These calculated values have been blurred a little, so none is exact.

Q: What is the approximate r2SCAN+rVV10 with HSE06 band edges conduction offset (film less substrate) for a film of cubic Cu<sub>3</sub>TaSe<sub>4</sub>(110) on hexagonal WS<sub>2</sub>(0001)? A: about 1.62 eV.
The approximate r2SCAN+rVV10 with HSE06 band edges conduction offset (film less substrate) for a film of cubic Ag<sub>3</sub>PO<sub>4</sub>(110) on cubic ZnGa<sub>2</sub>O<sub>4</sub>(110) is -1.42 eV.
The approximate r2SCAN+rVV10 with HSE06 band edges conduction offset (film less substrate) for F-43m ZnS(110) on F-43m GaN(110) is 0.65 eV.
This section concerns a film of trigonal BaMg<sub>2</sub>Bi<sub>2</sub>(0001) on cubic AlSb(110), whose conduction offset (film less substrate) in approximate r2SCAN+rVV10 with HSE06 band edges is about -0.2 eV.
Next is Fm-3m PbS(100) on P63/mmc InGaO3(11-20), where approximate r2SCAN+rVV10 with HSE06 band edges puts the conduction offset (film less substrate) at about -0.43 eV.
The approximate r2SCAN+rVV10 with HSE06 band edges number for the conduction offset (film less substrate) of a film of orthorhombic BaCO<sub>3</sub>(001) on orthorhombic BaZnOS(010) is 3.42 eV.
The entry for a film of tetragonal ZrO<sub>2</sub>(001) on cubic ZnGa<sub>2</sub>O<sub>4</sub>(100) records the approximate r2SCAN+rVV10 with HSE06 band edges conduction offset (film less substrate) as 1.5 eV.
